Compound; Space group; Theory; Largest longitudinal g [mV m/N]
MgFe2O6; Pmn2_1; ML-r²SCAN+U and HSE06; 40
V3Fe3SnO13; Cm; ML-r²SCAN+U and HSE06; 25
Ho2SeS2; Cmc2_1; ML-DFT-r2SCAN; 41
Mg2ZnTe3; Cc; ML-r²SCAN+rVV10 and r²SCAN; 30